Surrogate-model predictions

compound; functional; remark; result
Ga(010) on InTaO4(010) (wolframite structure); ML-estimated r²SCAN+rVV10; this method failed a lab check: a work of adhesion's change between two substrates; interfacial cleavage energy 1.31 J/m^2
Ti4O5(100)/CaO2(001); ML-estimated r²SCAN+rVV10; this method failed a lab check: work of separation; work of separation (WoS) 5.08 J/m^2
TaMoN(001)/IrGe4(10-10); ML-estimated r²SCAN+rVV10; -; work of separation (WoS) 1.45 J/m^2
MoSe2(0001)/Sb2Te3(0001); ML-estimated r²SCAN+rVV10; -; work of separation (WoS) 0.28 J/m^2